ML estimates for materials that may not exist

crystal & method & remark & hole barrier from the first layer into the second [eV] \\
\hline
junction between In$_{0.3125}$Ga$_{0.6875}$P and GaAs$_{0.8125}$P$_{0.1875}$, pseudomorphic on GaAs(001) & ML-HSE06 + spin-orbit coupling & this method failed a lab check & -0.34 \\
junction between GaAs$_{0.9375}$P$_{0.0625}$ and Si$_{0.5}$Ge$_{0.5}$, pseudomorphic on GaAs(110) & ML-HSE06 + spin-orbit coupling & this method failed a lab check & -0.25 \\